Estimates from a network trained on simulations for materials that may not exist (not simulated directly).

a-Mg14.1Zr12.2Hf9.5Si2.3O62 by ML-r2SCAN with HSE06's shift (remark: a learned potential made the glass; this method failed a lab check) → predicted Tauc band gap 5.46 eV
a-Ti18.5Zr13.2Ta1.3O66.9 by ML-r2SCAN with HSE06's shift (remark: a learned potential made the glass; this method failed a lab check) → predicted Tauc band gap 4.18 eV